Machine-learning estimates, not calculations

* Pm-3n V3Ge(100) on P63/mmc Mg(0001): surrogate r²SCAN+rVV10 work of separation 1.98 J/m2
* Pm-3m LaZn(110) on Pnma CaTiO3(001): surrogate r²SCAN+rVV10 (remark: this method failed a lab check: work of separation) work of separation 1.93 J/m2
* hexagonal Dy(10-10) with a tetragonal MoSi2(101) overlayer: surrogate r²SCAN+rVV10 work of separation 3.6 J/m2
* cubic SiGe(110) with a body-centered cubic Li(100) overlayer: surrogate r²SCAN+rVV10 (remark: this method failed a lab check: work of separation) work of separation 2.31 J/m2
* Cu(001) bonded to Ta2Si(112) (CuAl2 type): surrogate r²SCAN+rVV10 (remark: this method has passed no lab check, and failed one on pairs that react) work of separation 3.59 J/m2
* trigonal Ac2O3(0001) with a B2 NdCd(111) overlayer: surrogate r²SCAN+rVV10 (remark: this method failed a lab check: work of separation) work of separation 1.32 J/m2
* Fm-3m Ca(111) on P-3m1 Mg3Nb6O11(0001): surrogate r²SCAN+rVV10 (remark: this method failed a lab check: work of separation) work of separation 1.38 J/m2
* R32 Ni3S2(21-31) on P63/mmc Mg(10-11): surrogate r²SCAN+rVV10 work of separation 1.54 J/m2
* Pnma MoGe2(100) on P-3m1 La2O3(0001): surrogate r²SCAN+rVV10 (remark: this method failed a lab check: work of separation) work of separation 0.98 J/m2
* Pna21 MgGeN2(010) on I41/a CaWO4(001): surrogate r²SCAN+rVV10 work of separation 1.87 J/m2
* trigonal CaCd2P2(10-11) with a NaCl-type TbAs(100) overlayer: surrogate r²SCAN+rVV10 (remark: this method failed a lab check: work of separation) work of separation 0.89 J/m2
* cubic SnTe(110) with an orthorhombic MoO3(100) overlayer: surrogate r²SCAN+rVV10 work of separation 0.34 J/m2